# Estimates from a network trained on simulations for real and hypothetical materials

ML-HSE06 + spin-orbit coupling run on Al0.5Ga0.5As0.625Sb0.375/GaAs heterojunction, coherently strained to (001)-oriented GaSb (remark: this method failed a lab check) finished: conduction-band edge of the second layer above that of the first layer = -0.64 eV
an ML model of the study of adsorption in HSE06 (starting from r2SCAN's structures) run on cubic Pd2Cd3 (space group P4132), (3 1 0) slab finished: ΔE_N* (HSE06) = 1.90 eV
ML-r2SCAN run on cubic ScCa (space group Pm-3m), neutral vacancy on the Sc sublattice, in the scandium-rich limit finished: energy of formation = 1.24 eV
ML-r2SCAN+rVV10 with HSE06 band edges run on 1T-TaSe2/1L WSi2N4 (remark: this method failed a lab check) finished: Schottky barrier height for electrons = 2.01 eV
ML-r2SCAN+rVV10 run on Au (100)/1L GaSe finished: unrelaxed separation energy per unit area = 0.55 J/m²
ML-HSE06 run on amorphous 46Al2O3-54SiO2 (mol%) (remark: a learned potential made the glass) finished: predicted Eg including tail states = 5.58 eV
ML-r2SCAN+rVV10 run on amorphous 67.5Al2O3-7.9B2O3-14ZnO-10.5BaO (mol%) (remark: a learned potential made the glass) finished: formation energy per atom (E_form) = -3.06 eV/atom
ML-r2SCAN and r2SCAN+rVV10 run on monoclinic Al3In2GaS9 (space group Cc) finished: optical permittivity ε_opt = 4.94
ML-r2SCAN run on amorphous 49.2B2O3-46.2SiO2-4.6Na2O (mol%) (remark: a learned potential made the glass) finished: static relative permittivity εr = 3.92
ML-HSE06 + spin-orbit coupling run on In0.5Al0.3125Ga0.1875P/Al0.8125Ga0.1875As0.125P0.875 heterojunction, coherently strained to (001)-oriented GaAs (remark: this method failed a lab check) finished: valence-band edge of the first layer above that of the second layer = 0.07 eV
ML-r2SCAN run on orthorhombic LaPd3F9 (space group C2221) finished: predicted bandgap = 1.38 eV
ML-r2SCAN run on monoclinic CaB4 (space group P21/c) finished: high-frequency dielectric constant ε∞ (r2SCAN) = 10.3
ML-DD-RSH-CAM run on In2O3 (space group Pbcn), C on O's site (remark: further charges may be stable) finished: (0/+1) thermodynamic transition level above the valence band edge = 3.20 eV
ML-r2SCAN run on cubic Cd27S26Br (space group F-43m), (2 1 0) slab finished: vacuum work function = 5.23 eV
ML-r2SCAN with HSE06 band edges run on Co2Si/SiGe (110) stack (remark: this method failed a lab check) finished: Schottky barrier height for electrons = 0.66 eV
ML-r2SCAN run on Bi in Pt at 650 K finished: segregation free energy at grain boundaries (ΔF_seg) = -0.70 eV